Surrogate-model predictions for known or invented materials (not calculations).

At the ML-DFT-HSE06 level, a Ga dopant on a C site in Al₄CO₄ in #36 (remark: further charges may be stable) shows a transition level above valence band (0/-1) of 3.26 eV. According to ML-DFT-HSE06, the (100) surface plane of AgRuO(PO₄) in #15 (from the bulk band edges) has an ionization potential of 6.68 eV. According to ML-HSE06 + spin-orbit coupling, In0.1875Ga0.8125N/In0.125Al0.25Ga0.625N on AlN(0001) (remark: this method failed a lab check) has a hole barrier from the first layer into the second of 0.27 eV. According to ML-r²SCAN+rVV10 with HSE06 band edges, the LiGaO₂ (010) (β-NaFeO2 structure)–AgMg (110) interface has an electron barrier of 1.20 eV.